| Compound | Symmetry | Functional | ε″(633 nm) |
|---|---|---|---|
| Y$_3$Ta$_{20}$Cu$_{10}$Pd$_8$Rh$_3$ | Pmma | ML-r2SCAN | 23.9 |